Estimates, from a fitted model

ML-estimated band gap [electron-volts]:
S$_{21}$In$_{32}$Rh$_{6}$, 1.31
orthorhombic Mg$_{3}$GeSe$_{5}$ (Pnma), 2.30
La$_{8}$Bi$_{2}$S$_{15}$, 1.66
Li$_{2}$Mg$_{0.99}$Hg$_{0.01}$SiS$_{4}$, 4.04
Ba$_{2}$V$_{2}$Se$_{3}$O$_{15}$, 2.80
Na$_{2}$Ag$_{2}$SnSe$_{4}$, 1.66
Sr3Si2O5F4, 7.39
Ba$_{2}$Y$_{0.9}$La$_{0.1}$SbO$_{6}$, 4.42
LiSeBr$_{5}$, 2.29
Pr$_{4}$Fe(SbS$_{5}$)$_{2}$, 0.93
KInO$_{2}$, 3.81
Ti0.1Sn0.9O2, 3.91
La5P2S9Br3, 3.00
Ba$_{2}$Lu$_{0.95}$Y$_{0.05}$VO$_{6}$, 2.69
BaIn$_{2}$Se$_{1.6}$S$_{2.4}$, 2.76
MgAs, 1.08